A fitted model's guesses for real and hypothetical materials (not first-principles results)

Task: estimate the ML-r²SCAN+rVV10 result for AgI (110) [F-43m] on ZrO2 (100) [P42/nmc] (remark: this method failed a lab check).
Answer: work of separation (WoS) 0.49 J m⁻²